According to ML-DFT-r2SCAN, Mg5CrSe6 (C2/m) has an effective mass of electrons of 3 m0. At the ML-DFT-r2SCAN level, Fe4Ir3 (C2/m) shows a compression modulus of 227 GPa. According to ML-DFT-r2SCAN, B4Si3ThY (Pmn21, No. 31) has a room-temperature resistivity of 21 μΩ-cm. At the ML-DD-RSH-CAM level, interstitial Se in Bi2Si2Se7 (C2/m) (remark: further charges may be stable) shows a charge-state transition level (+1/0) referenced to the VBM of 0.5 eV. At the ML-r²SCAN+U level, K2MgO6Pb (P-3m1, No. 164) shows a predicted band-gap energy of 1.8 eV. At the ML-DFT-PBEsol level, Al4GeNi (I4/mcm, No. 140) shows a shear modulus G of 50 GPa. According to ML-DFT-HSE06, amorphous 78.5SiO2·14MgO·4.3La2O3·3.2Al2O3 (remark: a learned potential made the glass) has a predicted Eg including tail states of 5.7 eV. According to ML-r²SCAN+U+rVV10, Cl5F15Li4Po3Te (C2221, No. 20) has an enthalpy of formation of -2.2 eV per atom.